Neural-network predictions for real and hypothetical materials.

ML-r2SCAN+rVV10 predicts that Sb(0001)/TiSi-terminated Ti5Si3(0001) has an interfacial distance of 2.16 Å.
ML-r2SCAN+rVV10 predicts that K(110) on Sr-ended SrHfO3(101) (orthorhombic perovskite structure) has an interfacial distance of 2.76 Å.
ML-r2SCAN+rVV10 predicts that Bi(0001)/MoB(110) has an interfacial distance of 2.11 Å.
ML-r2SCAN+rVV10 predicts that Tl(0001) on HfO2(001) (baddeleyite structure) has an interfacial distance of 2.29 Å.
ML-r2SCAN+rVV10 predicts that NiAl(110)/YPO4(100) has an interfacial distance of 2.04 Å.
ML-r2SCAN+rVV10 predicts that Ta(110) on LiF(001) (rock salt structure) has an interfacial distance of 2.51 Å.
ML-r2SCAN+rVV10 predicts that Cu3Au(111)/S-terminated Ti2SC(0001) has an interfacial distance of 2.20 Å.
ML-r2SCAN+rVV10 gives K(110)/Y2O3(110) an interfacial distance of 2.42 Å.
ML-r2SCAN+rVV10 predicts that Mg(0001)/rutile-structured TiO2(110) has an interfacial distance of 1.17 Å.
ML-r2SCAN+rVV10 predicts that Cu(001) on AlF3(01−12) (rhombohedral trifluoride structure) has an interfacial distance of 1.98 Å.
ML-r2SCAN+rVV10 gives Pt(111)/WSi2(001) an interfacial distance of 1.84 Å.
ML-r2SCAN+rVV10 predicts that Os(0001)/RuB2(210) has an interfacial distance of 1.44 Å.
ML-r2SCAN+rVV10 gives TiN(001)/YB6(111) an interfacial distance of 1.99 Å.
ML-r2SCAN+rVV10 gives Bi(0001)/PbF2(110) an interfacial distance of 3.22 Å.
ML-r2SCAN+rVV10 gives Cu(111) on La2SiO5(−101) (X1 oxyorthosilicate structure) an interfacial distance of 1.90 Å.
ML-r2SCAN+rVV10 predicts that Sb(0001)/B-terminated W2B(001) has an interfacial distance of 1.92 Å.